Estimates, from a fitted model

compound | ML-estimated formation enthalpy [eV/atom]
AgH$_{2}$: 0.22
Os0.222Pt1.998Au1.08Sn0.7: -0.20
V2Cu5S10: -0.56
Dy$_{2}$ZnTe$_{4}$: -1.3
OsSe$_{0.078}$S$_{1.872}$: -0.51
SbW2 (I41/amd): 0.13
Mg2Sc3: -0.10
NaPO2F2: -2.7
LaFe$_{0.1}$Co$_{0.9}$O$_{2.992}$: -2.6
Sr4YAs3F26: -3.2
Pr$_{2}$Ti$_{2}$O$_{7}$: -3.6
RuO$_{4}$: -0.64
Hf$_{4}$Ta$_{3}$N$_{5}$: -1.5
Zn$_{3}$Pb$_{2}$S$_{5}$O$_{15}$: -1.5
K$_{5}$Al$_{3}$F$_{14}$: -3.6
Ba$_{2}$YNbTe$_{6}$: -1.3
PdSb$_{4}$: -0.23
Hg$_{2}$TeO$_{4}$: -0.8
Mn$_{3}$Re: -0.04
CuIO$_{3}$: -0.59
BaLi$_{2}$O$_{2}$: -2.4
V$_{2}$Se$_{3}$ (C2/m): -0.9
GaF$_{2}$: -2.6
Rb$_{2}$NaGdF$_{6}$: -3.6